Rough figures, taken from calculations and perturbed at random

* wurtzite GaN, 1NN complex of a single In atom replacing Ga with substitutional Mg on the Ga site: approximate HSE06 binding energy (positive if they attract) (Fermi level at the conduction band's bottom) -0.02 eV
* rhombohedral LaAlO3, P on interstitial sites, q = +5: approximate HSE06 (remark: r2SCAN's barrier changed by +0.54 eV from the smaller supercell to the larger, so it may not be converged in the cell's size) migration barrier (in all three dimensions) 1.42 eV
* monoclinic HfO2 (space group P21/c), S_O substitution: approximate HSE06 ε(+2/0) − E_V 2.25 eV
* fluorite CaF2, first-neighbour pair formed by a single Y atom replacing Ca and substitutional Na on the Ca site: approximate HSE06 (remark: the host may rearrange around Na_Ca–Y_Ca(-2); the host may rearrange around Y_Ca(-1)) binding energy associated with Na_Ca(-1) + Y_Ca(-1) → Na_Ca–Y_Ca(-2) -0.46 eV
* diamond, interstitially diffusing Au with charge -1: approximate HSE06 migration enthalpy (in all three dimensions) 7.53 eV
* TiN, substitutional In on the Ti sublattice diffusing with a Ti vacancy, rock-salt: approximate r2SCAN migration energy (in all three dimensions) 3.77 eV
* rutile SnO2, Nb-on-Sn substitution adjacent to Ga at a site normally held by Sn: approximate HSE06 binding energy of the complex formed via Ga_Sn(0) + Nb_Sn(+1) → Ga_Sn–Nb_Sn(+1) 0.07 eV
* Au, diffusing C interstitials, fcc: approximate r2SCAN migration barrier (in all three dimensions) 0.54 eV
* β-Ga2O3, mobile interstitial Mo carrying total charge +4, unpaired electrons: 2: approximate r2SCAN (remark: r2SCAN's barrier changed by +0.31 eV from the smaller supercell to the larger, so it may not be converged in the cell's size; In r2SCAN a form with the displaced host atom further from the guest, or the host further rearranged, lies up to 0.3 eV below the lowest compact form) migration barrier (along [0 0 1]) 0.97 eV
* Al2O3 (space group C2/m), Hf migration by the vacancy mechanism, θ-phase, on Al's site, paired with a vacancy of Al, charge -2: approximate r2SCAN kinetic barrier to long-range diffusion (along [0 1 0]) 2.45 eV
* hafnon, HfSiO4, first-neighbour pair formed by La at a site normally held by Hf and La at a site normally held by Hf: approximate HSE06 binding energy associated with La_Hf(-1) + La_Hf(-1) → La_Hf–La_Hf(-2) -0.56 eV
* zinc-blende GaSb, complex of a Be_Ga substitution and Ga in place of one Sb atom: approximate HSE06 binding energy (positive if they attract) (Fermi level at mid-gap) -0.36 eV
* HfZrO4 (space group Pc), W on Hf's site next to Y on Zr's site, an ordered alloy: approximate HSE06 binding energy, neutral complex from neutral partners 3.12 eV
* ZrSiO4 (space group I41/amd), mobile interstitial Sn, q = +4, zircon-type: approximate HSE06 (remark: In r2SCAN a form with the displaced host atom further from the guest, or the host further rearranged, lies up to 0.6 eV below the lowest compact form) diffusion barrier (along [0 0 1]) 0.68 eV
* SiGe, ordered as zinc blende (the real alloy is random), Ga replacing a Si atom beside Ga in place of one Si atom: approximate HSE06 binding energy (attraction positive) for Ga_Si(-1) + Ga_Si(-1) + 2 h⁺ → Ga_Si–Ga_Si(0) 0.12 eV
* zinc-blende GaP (space group F-43m), Mg_Ga substitutional defect in the first coordination shell of the Te_P substitutional defect: approximate HSE06 binding energy (positive if they attract) (between neutral defects) 2.72 eV
* diamond cubic Si, P in place of one Si atom next to an extra, interstitial H atom: approximate HSE06 binding energy associated with P_Si(+1) + H_i(-1) → P_Si–H_i(0) 0.99 eV
* InGaZnO4 (space group P2/m), Li substituting for Zn and substitutional N on the O site side by side, an ordered alloy: approximate HSE06 binding energy for all-neutral constituents -0.28 eV
* monoclinic ZrO2 (space group P21/c), W on the Zr site: approximate HSE06 depth of the 0/-1 level below the CBM -0.36 eV
* bulk hexagonal BN, substitutional Al on the B sublattice next to a N_B substitution: approximate HSE06 (remark: some electrons of Al_B–N_B(-2) may be the host's own; the host may rearrange around Al_B–N_B(-2); some electrons of Al_B(-2) may be the host's own) binding energy of the complex formed via Al_B(-2) + N_B(0) → Al_B–N_B(-2) 1.36 eV
* alpha-SnO (space group P4/nmm), In on Sn's site next to Na on Sn's site: approximate HSE06 binding energy evaluated at the valence band's top -0.11 eV
* 4H-SiC, Sc_Si-F_i pair: approximate HSE06 E(+1/0) − E_VBM 0.82 eV
* wurtzite BeO, nearest-neighbour pair of substitutional Li on the Be site and a vacant O site: approximate HSE06 pair binding energy (Li_Be(-1) + v_O(+2) → Li_Be–v_O(+1)) 1.87 eV
* 2H-MoS2 (space group P63/mmc), Cl on the S sublattice in the first coordination shell of the S monovacancy: approximate HSE06 binding energy of the complex formed via Cl_S(+1) + v_S(-1) → Cl_S–v_S(0) 0.01 eV
* zinc-blende GaAs, +1 state of H in interstitial configuration: approximate r2SCAN migration enthalpy (in all three dimensions) 0.28 eV
* YOF (space group R-3m), diffusing S interstitials in charge state +2, rhombohedral: approximate r2SCAN (remark: In r2SCAN a form with the displaced host atom further from the guest, or the host further rearranged, lies up to 0.6 eV below the lowest compact form; In r2SCAN the search met a form with two or more host atoms on other elements' sites, 2.3 eV under the path's top) migration barrier (within the (0 0 1) plane) 1.52 eV
* germanium, In-on-Ge substitution next to a single Ge vacancy: approximate HSE06 position of the -2/-3 level above the VBM 0.71 eV
* zinc-blende InP (space group F-43m), P on In's site next to Zn on In's site: approximate HSE06 thermodynamic 0/-1 level above the valence band 1.79 eV
* tungstenite (WS2) (space group P63/mmc), vacant S site beside Ta at a W site: approximate HSE06 neutral-state association energy 0.38 eV
* rock-salt ZrN, N-site P with an adjacent N vacancy: approximate r2SCAN energy barrier for diffusion (excluding formation) (in all three dimensions) 3.5 eV